These notes report only estimates from a machine-learned model of what the named methods would give, not calculations or measurements. Some random noise has been added.

Using ML-predicted r2SCAN+rVV10, we find that the work of adhesion (energy per area to part the interface into relaxed surfaces, leaving the impurity where the energy is lower) for Ta(110) on Mn5Si3-type Ti₅Si₃(101̄0) with N impurities at 6.6e14 cm⁻² trapped beneath the film (remark: this method has passed no lab check, and failed one on pairs that react) is 3.8 J/m².
For the Cu(111)/N-ended TaN(101̄2) (tungsten carbide type) junction incorporating 7.8 atoms of N per square nanometre (remark: this method has passed no lab check, and failed one on pairs that react), the relaxed adhesion energy (work per area to split the interface, minimized over which surface keeps the impurity) expected from ML-predicted r2SCAN+rVV10 is 0.9 J/m².
We consider the Ir(111)/Sr-ended orthorhombic perovskite-type SrHfO₃(010) interface after the addition of 11.0 atoms of Ti per square nanometre (remark: this method failed a lab check: a work of adhesion's change between two substrates), for which the ML-predicted r2SCAN+rVV10 relaxed adhesion energy (work per area to split the interface, minimized over which surface keeps the impurity) is 2.0 J/m².
With the ML-predicted DFT-r2SCAN functional, the work of separation (relaxed separated slabs minus the joined interface, per unit area, with the impurity on its preferred side) for the interface between Ir(111) and M′-fergusonite-type YTaO₄(010) containing 7.5e14 atoms/cm² of B (remark: not checked against measurements) works out to about 1.8 J/m².
We report the ML-predicted DFT-r2SCAN relaxed separation energy per unit area for an overlayer of Cu(111) on tugarinovite-type MoO₂(010) with 9.9 atoms of Si per square nanometre at the buried interface (remark: not checked against measurements) as 1.1 J/m².
Modelling a film of In(101) on fluorite-type BaF₂(111) with C impurities at 6.1e14 cm⁻² at the interface (remark: not checked against measurements) with ML-predicted DFT-r2SCAN, one finds that the relaxed adhesion energy (work per area to split the interface, minimized over which surface keeps the impurity) is 0.4 J/m².
What does ML-predicted DFT-r2SCAN give for the work of separation (relaxed separated slabs minus the joined interface, per unit area, with the impurity on its preferred side) of Ta(110) in contact with scheelite-type LiYF₄(101) across an interface containing 7.7 atoms/nm² of F (remark: not checked against measurements)? about 0.4 J/m².
